Compound & Method & Remark & Electron barrier [eV] \\
\hline
Ti₃AlN(100) contact to AlN(101̄0) & ML-r²SCAN+rVV10 with HSE06 band edges & this method failed a lab check & 2.51 \\
NbAs₂(201̄) contact to PbSe(111), coincidence cell 3 & ML-r²SCAN+rVV10 with HSE06 band edges & this method failed a lab check & 0.37 \\
Nb₅Si₃(110) contact to CaMg₂As₂(101̄1) & ML-r²SCAN+rVV10 with HSE06 band edges & this method failed a lab check & 0.48 \\
Cmcm TiSi2(010) on R-3m BaGeF6(01-12) & ML-r²SCAN+rVV10 with HSE06 band edges & this method failed a lab check & 1.36 \\
CoSi₂(110) contact to CaAgP(101̄0) & ML-r²SCAN+rVV10 with HSE06 band edges & this method failed a lab check & 0.05 \\
Im-3m W(110) on P-3m1 CaZn2P2(0001) & ML-r²SCAN+rVV10 with HSE06 band edges & this method failed a lab check & 0.54 \\
TiN(100) contact to CaGe₂O₅(100) & ML-r²SCAN+rVV10 with HSE06 band edges & this method failed a lab check & 0.65 \\
I41/amd Sn(101) on P63/mmc ScAl3C3(0001) & ML-r²SCAN+rVV10 with HSE06 band edges & this method failed a lab check & 0.49 \\
NiS(022̄1) contact to BAs(110) & ML-r²SCAN+rVV10 with HSE06 band edges & this method failed a lab check & 1.37 \\
P6/mmm HfB2(0001) on F-43m InAs(110) & ML-r²SCAN+rVV10 with HSE06 band edges & this method failed a lab check & -0.50 \\
TaO₂(100) contact to Bi₂OS₂(001) & ML-r²SCAN+rVV10 with HSE06 band edges & this method failed a lab check & -0.58 \\
Pm-3m RuAl(111) on F-43m ScPtSb(100) & ML-r²SCAN+rVV10 with HSE06 band edges & this method failed a lab check & 0.86 \\
Ag₂F(101̄0) contact to cubic ZnS(110) & ML-r²SCAN+rVV10 with HSE06 band edges & this method failed a lab check & 2.20 \\
Tc(101̄1) contact to AlGaN₂(010) [wurtzite (10-10)] & ML-r²SCAN+rVV10 with HSE06 band edges & this method failed a lab check & 1.93 \\
Zr₃O(101̄1) contact to NdS₂(100) & ML-r²SCAN+rVV10 with HSE06 band edges & this method failed a lab check; 4f levels left out & -0.43 \\
bcc W(110) contact to AlGaN₂(100) [wurtzite (11-20)] & ML-r²SCAN+rVV10 with HSE06 band edges & this method failed a lab check & 1.64 \\
Fm-3m Pd(100) on P21 Te2O5(001) & ML-r²SCAN+rVV10 with HSE06 band edges & this method failed a lab check & 0.67 \\
TaSi₂(101̄1) contact to InGaP₂(100) [zincblende (110)] & ML-r²SCAN+rVV10 with HSE06 band edges & this method failed a lab check & 0.80 \\
ErAs(100) contact to tetragonal HfO₂(001), coincidence cell 2 & ML-r²SCAN+rVV10 with HSE06 band edges & this method failed a lab check; 4f levels left out & 1.60 \\
P63/mcm Mn5Ge3(10-10) on P42/mnm MnO2(110) & ML-r²SCAN+rVV10 with HSE06 band edges & this method failed a lab check & 0.23 \\
Hf(0001) contact to Ba₂ZrO₄(001) & ML-r²SCAN+rVV10 with HSE06 band edges & this method failed a lab check & 0.23 \\
AuSn(101̄1) contact to InS(010), coincidence cell 4 & ML-r²SCAN+rVV10 with HSE06 band edges & this method failed a lab check & 1.00 \\
SiTe₂(011̄1) contact to B₆O(011̄2) & ML-r²SCAN+rVV10 with HSE06 band edges & this method failed a lab check & 1.13 \\
P-6m2 ZrTe(11-20) on Pnnm InS(100) & ML-r²SCAN+rVV10 with HSE06 band edges & this method failed a lab check & 0.09 \\
MnPt(001) contact to ZnSe(100) & ML-r²SCAN+rVV10 with HSE06 band edges & this method failed a lab check & 1.43 \\
WSi₂(001) contact to ZnAl₂S₄(100) & ML-r²SCAN+rVV10 with HSE06 band edges & this method failed a lab check & 1.14 \\
LaB₆(111) contact to trigonal SiO₂(011̄1) & ML-r²SCAN+rVV10 with HSE06 band edges & this method failed a lab check & 3.12 \\
Hf₃AlN(001) contact to rhombohedral MoS₂(0001) & ML-r²SCAN+rVV10 with HSE06 band edges & this method failed a lab check & 0.56 \\
YCu₅(101̄0) contact to Li₃N(101̄0) & ML-r²SCAN+rVV10 with HSE06 band edges & this method failed a lab check & 0.34 \\
Cmcm Hf3AlN(001) on Fm-3m KF(100) & ML-r²SCAN+rVV10 with HSE06 band edges & this method failed a lab check & 0.90 \\
Ti₃InN(111) contact to Gd₃BiO₃(001) & ML-r²SCAN+rVV10 with HSE06 band edges & this method failed a lab check; 4f levels left out & 0.93 \\
YP(100) contact to Pb₂ZrTiO₆(110) [perovskite (100)] & ML-r²SCAN+rVV10 with HSE06 band edges & this method failed a lab check & 0.70 \\